Machine-learning estimates for known or invented materials:

We ran an ML model of a dielectric-dependent hybrid + spin-orbit coupling on the β-Ga2O3/β-Al1.25In0.5Ga0.25O3 heterojunction on a (010) β-AlGaO3 substrate (remark: this method failed a lab check) and found that its VBM of β-Ga2O3 relative to β-Al1.25In0.5Ga0.25O3 is 0.09 eV. When β-AlGaO3/β-Al0.25In0.5Ga1.25O3 on β-Al0.75Ga1.25O3(001) is calculated with an ML model of a dielectric-dependent hybrid + spin-orbit coupling (remark: this method failed a lab check), the VBM of β-AlGaO3 relative to β-Al0.25In0.5Ga1.25O3 is -0.40 eV. We ran an ML model of a dielectric-dependent hybrid + spin-orbit coupling on the KNbO3/K0.5Na0.5Ta0.25Nb0.75O3 heterojunction on a (001) AgNbO3 substrate (remark: this method failed a lab check) and found that its VBM of KNbO3 relative to K0.5Na0.5Ta0.25Nb0.75O3 is 0.04 eV. We ran an ML model of a dielectric-dependent hybrid + spin-orbit coupling on the KxAg1−xNbO3 (x = 0.5)/KTaO3 heterojunction on a (001) KNb0.5Sb0.5O3 substrate (remark: this method failed a lab check) and found that its VBM of K0.5Ag0.5NbO3 relative to KTaO3 is 0.46 eV.